Machine-learning estimates, not calculations

When a PbFCl-type NdSF(001)/trigonal CaI2(0001) stack is calculated with estimated r2SCAN+rVV10, the work of separation is 0.19 J m-2. We ran estimated r2SCAN+rVV10 on a C15 NdPt2(100)/β′-TaRu(110) stack and found that its work of separation is 3.99 J m-2. We ran estimated r2SCAN+rVV10 on a tetragonal PrOI(001)/tetragonal InGaAs2(100) [zincblende (110)] stack and found that its work of separation is 0.24 J m-2. When a hexagonal Ti(0001)/hexagonal NiSb(10-11) stack is calculated with estimated r2SCAN+rVV10, the work of separation is 3.67 J m-2. When a cubic ZrRh3(100)/L12 NbRh3(110) stack is calculated with estimated r2SCAN+rVV10, the work of separation is 5.19 J m-2. When a hexagonal Ru(10-10)/orthorhombic HfGeTe4(010) stack is calculated with estimated r2SCAN+rVV10 (remark: this method failed a lab check: work of separation), the work of separation is 1.87 J m-2. We ran estimated r2SCAN+rVV10 on I41md NbP(103) on Pm-3m TmIn3(100) and found that its work of separation is 2.15 J m-2. When a cubic InSb(110)/cubic GaP(110) stack is calculated with estimated r2SCAN+rVV10, the work of separation is 0.87 J m-2.